Machine-learning estimates, not calculations

crystal	space group	case	theory	pair binding energy (Li_Hf(-1) + W_Hf(+2) → Li_Hf–W_Hf(+1)) [eV]
HfO2	Pca21	nearest-neighbour configuration of substitutional W on the Hf site and one Li atom in place of a host Hf atom	ML-predicted HSE06	0.85